Estimates for ideal, clean interfaces

Crystal & Method & Remark & Result \\
\hline
P4/nmm LaSF(001) on R-3m NaErS2(10-14) & estimated r²SCAN+rVV10 & - & work per unit area to separate the interface into two free surfaces 1.02 J/m^2 \\
film of CuCl (110) (F$\bar{4}$3m) on CrN (100) (Fm$\bar{3}$m) & estimated r²SCAN+rVV10 & - & work per unit area to separate the interface into two free surfaces 0.87 J/m^2 \\
film of CrO$_2$ (100) (P4$_2$/mnm) on AgCl (100) (Fm$\bar{3}$m) & estimated r²SCAN+rVV10 & this method failed a lab check: work of separation & work per unit area to separate the interface into two free surfaces 0.81 J/m^2 \\
Ce(111) on MgTiO3(10−14) (ilmenite structure) & estimated r²SCAN+rVV10 & this method failed a lab check: a work of adhesion's change between two substrates & reversible work per unit area to separate the interface into two free surfaces 1.74 J/m^2 \\
film of ScF$_3$ (110) (Pm$\bar{3}$m) on TiS$_3$ (10$\bar{1}$) (P2$_1$/m) & estimated r²SCAN+rVV10 & - & work per unit area to separate the interface into two free surfaces 0.41 J/m^2 \\
film of Yb (100) (Fm$\bar{3}$m) on MgO$_2$H$_2$ (0001) (P$\bar{3}$m1) & estimated r²SCAN+rVV10 & this method failed a lab check: work of separation & work per unit area to separate the interface into two free surfaces 0.44 J/m^2 \\
film of HgPo (110) (Fm$\bar{3}$m) on BN (0001) (P6$_3$/mmc) & estimated r²SCAN+rVV10 & this method failed a lab check: work of separation & work per unit area to separate the interface into two free surfaces 0.4 J/m^2 \\
film of TiW (100) (Fd$\bar{3}$m) [bcc (100)] on YPt$_2$ (110) (Fd$\bar{3}$m) & estimated r²SCAN+rVV10 & - & work per unit area to separate the interface into two free surfaces 4.21 J/m^2 \\
I4/mmm TiAl3(001) on Pm-3m ScPt3(110) & estimated r²SCAN+rVV10 & - & work per unit area to separate the interface into two free surfaces 5.03 J/m^2 \\
film of C (0001) (P6$_3$/mmc) on Zr (10$\bar{1}$1) (P6$_3$/mmc) & estimated r²SCAN+rVV10 & - & work per unit area to separate the interface into two free surfaces 1.79 J/m^2 \\
film of BaMoO$_3$ (100) (Pm$\bar{3}$m) on HfGe$_2$ (010) (Cmcm) & estimated r²SCAN+rVV10 & - & work per unit area to separate the interface into two free surfaces 2.87 J/m^2 \\
film of Au (111) (Fm$\bar{3}$m) on FeAs$_2$ (001) (Pnnm) & estimated r²SCAN+rVV10 & this method failed a lab check: work of separation & work per unit area to separate the interface into two free surfaces 2.09 J/m^2 \\